Estimated by a model fitted to DFT

Task: estimate the ML-predicted r²SCAN+rVV10 result for orthorhombic Co2Si(001) with a cubic Cu(110) overlayer.
Answer: work of separation 4.4 J/m²